Rough figures, taken from calculations and perturbed at random

Within approximate HSE06, interstitial H with one N atom in place of a host O atom as its nearest neighbour in bixbyite Y2O3 is found to have a E(+3/0) − E_VBM of 1.24 eV.
Within approximate HSE06, a missing In atom in bixbyite In2O3 is found to have a thermodynamic 0/-3 level above the valence band of 2.21 eV.
Within approximate HSE06, Zn at a site normally held by Al next to one Cl atom in place of a host O atom in α-Al2O3 (R-3c) is found to have a location of ε(+1/0) above the valence band edge of 0.63 eV.
Within approximate HSE06, a V_Ca vacancy in fluorite CaF2 (remark: the host may rearrange around v_Ca(+1); a lower state of v_Ca(+1) may be missing; the host may rearrange around v_Ca(0)) is found to have a position of the +1/0 level above the VBM of 1.07 eV.
An oxygen atom at an interstitial site in low quartz (SiO2) was studied in approximate HSE06, where its thermodynamic charge transition level (-1/-2) from the valence band equals 4.82 eV.
The nearest-neighbour configuration of the Sn-on-C substitution and a vacancy left by a missing C atom in cubic diamond (C) was studied in approximate HSE06, where its thermodynamic charge transition level (+1/0) from the valence band equals 0.27 eV.
A F_i interstitial in germanium was studied in approximate HSE06, where its +1/-1 thermodynamic level (from VBM) equals -0.14 eV.
Within approximate HSE06, Ca on Ga's site next to Cl on O's site in β-Ga2O3 is found to have a transition level above valence band (+1/0) of 0.66 eV.
Within approximate HSE06, a complex of substitutional F on the O sublattice and N in place of one O atom in polar orthorhombic HfO2 is found to have a position of the 0/-2 level above the VBM of 5.57 eV.
Sc on the Si sublattice and an empty Si lattice site on neighbouring sites in 4H-SiC was studied in approximate HSE06 (remark: Sc_Si–v_Si(0) can rearrange into a lower defect; the host may rearrange around Sc_Si–v_Si(0); Sc_Si–v_Si(-1) can rearrange into a lower defect; Sc_Si–v_Si can rearrange into a lower defect), where its 0/-1 thermodynamic level (from VBM) equals 1.33 eV.
Within approximate HSE06, Be substituting for Ga paired with a Mg atom occupying a Ga site in wurtzite GaN is found to have a transition level above valence band (-1/-2) of 0.36 eV.
Within approximate HSE06, the Ge-on-Al substitution directly beside the Li-on-Al substitution in w-AlN is found to have an energy of the +1/0 transition above the valence band top of 0.89 eV.